Properties predicted by machine learning (not first-principles results):

Task: estimate the ML-r²SCAN+rVV10 with HSE06 band edges result for cubic Al(111)/monoclinic Mg3P2O8(011) (remark: this method failed a lab check).
Answer: electron injection barrier 2.3 eV

Task: estimate the ML-r²SCAN+rVV10 with HSE06 band edges result for tetragonal CoPt(001)/cubic BN(110) (remark: this method failed a lab check).
Answer: electron injection barrier 3.1 eV

Q: What does ML-r²SCAN+rVV10 with HSE06 band edges give for cubic Ti3AlC(100)/tetragonal BaWO4(101) (remark: this method failed a lab check)?
A: The electron injection barrier is 0.9 eV.

Q: What does ML-r²SCAN+rVV10 with HSE06 band edges give for tetragonal BaNb4O6(001)/orthorhombic BeAl2O4(010) (remark: this method failed a lab check)?
A: The electron injection barrier is 3.6 eV.

Q: What does ML-r²SCAN+rVV10 with HSE06 band edges give for cubic LaS(100)/cubic Ca3PN(100), fit 4 (remark: this method failed a lab check)?
A: The electron injection barrier is 0.7 eV.

Q: What does ML-r²SCAN+rVV10 with HSE06 band edges give for trigonal Ta2C(0001)/cubic Be2C(111) (remark: this method failed a lab check)?
A: The electron injection barrier is 1.1 eV.

Q: What does ML-r²SCAN+rVV10 with HSE06 band edges give for orthorhombic Ta3S2(010)/rhombohedral GaGeTe(0001) (remark: this method failed a lab check)?
A: The electron injection barrier is 0.8 eV.

Q: What does ML-r²SCAN+rVV10 with HSE06 band edges give for cubic ZrN(100)/orthorhombic Ag2O3(010) (remark: this method failed a lab check)?
A: The electron injection barrier is 0.4 eV.

Q: What does ML-r²SCAN+rVV10 with HSE06 band edges give for tetragonal CoGa3(001)/monoclinic MgGeO3(110) (remark: this method failed a lab check)?
A: The electron injection barrier is 0.5 eV.

Q: What does ML-r²SCAN+rVV10 with HSE06 band edges give for trigonal Ta2C(01-11)/hexagonal BN(0001) (remark: this method failed a lab check)?
A: The electron injection barrier is 2.5 eV.

Task: estimate the ML-r²SCAN+rVV10 with HSE06 band edges result for P6/mmm LaCu2(0001) on P63/mmc SrCuAs(11-20), fit 3 (remark: this method failed a lab check).
Answer: electron injection barrier 0.5 eV

Q: What does ML-r²SCAN+rVV10 with HSE06 band edges give for R-3m PdCoO2(0001) on R3m BaTiO3(11-20) (remark: this method failed a lab check)?
A: The electron injection barrier is 0.6 eV.

Task: estimate the ML-r²SCAN+rVV10 with HSE06 band edges result for trigonal NiTe2(0001)/cubic BaZrO3(100) (remark: this method failed a lab check).
Answer: electron injection barrier 2.9 eV

Q: What does ML-r²SCAN+rVV10 with HSE06 band edges give for cubic ScPd3(110)/tetragonal BaCu2O2(100) (remark: this method failed a lab check)?
A: The electron injection barrier is 0.7 eV.

Q: What does ML-r²SCAN+rVV10 with HSE06 band edges give for tetragonal MnGa(001)/tetragonal Bi2MgO6(110) (remark: this method failed a lab check)?
A: The electron injection barrier is -1.0 eV.

Q: What does ML-r²SCAN+rVV10 with HSE06 band edges give for cubic TiN(100)/orthorhombic Au2O3(110) (remark: this method failed a lab check)?
A: The electron injection barrier is 1.3 eV.

Q: What does ML-r²SCAN+rVV10 with HSE06 band edges give for tetragonal NbPd3(001)/cubic PbSe(110) (remark: this method failed a lab check)?
A: The electron injection barrier is -0.3 eV.

Q: What does ML-r²SCAN+rVV10 with HSE06 band edges give for Pm-3m SrMg(110) on R-3m Al4C3(0001), fit 2 (remark: this method failed a lab check)?
A: The electron injection barrier is 0.5 eV.

Task: estimate the ML-r²SCAN+rVV10 with HSE06 band edges result for Fd-3m LiZn(111) on F-43m ZnSe(110) (remark: this method failed a lab check).
Answer: electron injection barrier 0.7 eV

Q: What does ML-r²SCAN+rVV10 with HSE06 band edges give for hexagonal Be(0001)/cubic SrN2O6(110) (remark: this method failed a lab check)?
A: The electron injection barrier is 1.1 eV.

Q: What does ML-r²SCAN+rVV10 with HSE06 band edges give for orthorhombic NiB(110)/cubic ZnSe(110) (remark: this method failed a lab check)?
A: The electron injection barrier is 1.1 eV.

Q: What does ML-r²SCAN+rVV10 with HSE06 band edges give for Fm-3m Pb(100) on Cmcm CaSO4(010) (remark: this method failed a lab check)?
A: The electron injection barrier is 3.4 eV.

Task: estimate the ML-r²SCAN+rVV10 with HSE06 band edges result for cubic YMg(100)/hexagonal Ba4Ta2O9(0001) (remark: this method failed a lab check).
Answer: electron injection barrier 0.8 eV

Q: What does ML-r²SCAN+rVV10 with HSE06 band edges give for tetragonal YSi2(101)/hexagonal ZnO(11-20) (remark: this method failed a lab check)?
A: The electron injection barrier is 0.0 eV.